Machine-learning estimates, not calculations

CuAu-type InGaAs₂, Mg at the In position complexed with Ta at the Ga position (Mg_In–Ta_Ga), ordered alloy; surrogate HSE06 hybrid DFT; complex binding energy (neutral pair from neutral constituents, positive = bound) 0.92 eV
ferroelectric orthorhombic HfO₂, Se at the O position complexed with Y at the Hf position (Se_O–Y_Hf); ML-HSE06 hybrid DFT (remark: shallow levels aren't counted); (3+/5+) charge transition level above the VBM 0.82 eV